Estimated by a model fitted to DFT

formula & symmetry & system & method & remark & transition level above valence band (+5/+4) [eV] \\
\hline
α-Al2O3 & R-3c & Te on O's site next to Zn on Al's site & estimated DFT-HSE06 & shallow levels aren't counted & 0.03 \\